A fitted model's guesses for possibly hypothetical materials (not simulated directly):

formula	space group	system	method	remark	result
amorphous Ni55W45 oxide	-	-	ML-r²SCAN with HSE06's shift	a learned potential made the glass; this method failed a lab check	estimated Tauc gap 4.13 eV
BeGeTeO₆	P4₂nm, no. 102	-	ML-r2SCAN meta-GGA	-	G-modulus 132 GPa
Ca₁₆O₁₅	Pmmm, no. 47	-	ML-r2SCAN meta-GGA	-	ΔEf -3.04 eV/atom
Cs2BaTiSe5	P21	(101) surface	ML-r²SCAN+rVV10	-	valence band maximum below the vacuum level 3.78 eV
Pd₂SrSb	Pnma, no. 62	-	ML-r2SCAN meta-GGA	-	estimated band gap Eg 0.00 eV
Mg7Au(O2)8	P-1	-	ML-r2SCAN meta-GGA	-	G-modulus 69 GPa
AgO₃	Aea2, no. 41	-	ML-HSE06 with spin-orbit coupling where it matters, over all directions	-	me* 1.77 m0
V₁₀Sr₁₇S₄₂	P1, no. 1	-	ML-r²SCAN+rVV10	-	hole effective mass 6.9 m0
Al₅Bi₃O₁₂	R3̄, no. 148	-	ML-r2SCAN meta-GGA	-	bulk modulus B 125 GPa
Mg2Pt4IrNi3	P-4m2	-	ML-r2SCAN meta-GGA	-	estimated band gap Eg 0.00 eV
bilayer KHg5Cl11	-	-	ML-r²SCAN+rVV10	this method failed a lab check	separation work 0.371 J m⁻²
a-GaAsO₄/GaN	-	-	ML-r²SCAN with hybrid band edges	a learned potential made the glass; this method failed a lab check	conduction band discontinuity ΔEc (positive if higher in GaAsO₄) 1.07 eV
PbSr₂BaF₈	I4/mmm, no. 139	-	ML-HSE06 hybrid DFT	-	estimated band gap Eg 6.71 eV
a-Si₀.₄₅Ta₀.₄₂Ti₀.₀₉Sc₀.₀₄O₁.₀₉₅N₀.₇₃	-	-	ML-r2SCAN meta-GGA	a learned potential made the glass	form. energy -2.13 eV/atom
IrK₂CsH₆	Fm3̄m, no. 225	-	ML-HSEsol	-	ΔEf -0.40 eV/atom
CuSbS₂ (copper antimony disulfide)	Cm, no. 8	-	ML-HSE06 hybrid DFT	-	estimated band gap Eg 1.24 eV
Mo₃Al₂Ca₃Cl₂O₁₀	P2₁, no. 4	-	ML-r²SCAN+U	-	hole effective mass 7.6 m0
film of fcc Pt (111) on cubic MnS (100)	-	-	ML-r²SCAN+rVV10 with HSE06 band edges	this method failed a lab check	n-type SBH 1.58 eV
GaIrYbGe	Pnma, no. 62	-	ML-r2SCAN meta-GGA	-	G-modulus 44.9 GPa
Ga₂CuAsTe₂	Cm, no. 8	-	ML-HSE06 hybrid DFT	-	ion-clamped dielectric constant 10.4
orthorhombic Nb₂C (100)/α-SnWO₄ (010) interface	-	-	ML-r²SCAN+rVV10	this method failed a lab check	interface separation energy 2.35 J m⁻²
MnMgCaAs₂	P3m1, no. 156	-	ML-r2SCAN meta-GGA	-	G-modulus 38.6 GPa
Ca (001)/LiTaO₃ (101̄0)	-	-	ML-r²SCAN+rVV10	this method failed a lab check	work of interfacial separation per unit area 1.48 J m⁻²
Sr4HgSn2	R-3m	-	ML-r2SCAN meta-GGA	-	bulk modulus B 28.8 GPa
(3 1 1)-oriented GaNbCo₂ surface	Fm3̄m, no. 225	-	ML-r²SCAN+rVV10	-	specific surface energy 3.04 J m⁻²
LiBiSe2	Fd-3m	-	ML-r2SCAN meta-GGA	without LO-TO splitting	top zone-centre optical mode 213 cm^-1
Li₇Sc₅Ga₂P₄Rh₄	P3̄m1, no. 164	-	ML-r2SCAN meta-GGA	-	Drude plasma frequency 3.30 eV
Sr5Ta4O15	P-3m1	-	ML-r²SCANh	without LO-TO splitting	top zone-centre optical mode 902 cm^-1
Re (rhenium)	P6₃/mmc, no. 194	Ag in dilute solid solution	ML-r2SCAN meta-GGA	-	ΔH_sol (elemental solute reference) 1.84 eV
(0 0 1)-oriented Sr₂SnGe₃P₆O₂₄ surface	P1̄, no. 2	-	ML-r2SCAN meta-GGA	-	valence band maximum below the vacuum level 6.80 eV
a-Ta₃₂Zr₁₆Te₅₂	-	-	ML-r2SCAN meta-GGA	a learned potential made the glass	static relative permittivity 20.4
Y₂BaSe₄	Cmcm, no. 63	-	ML-r²SCAN+rVV10	-	G-modulus 27.8 GPa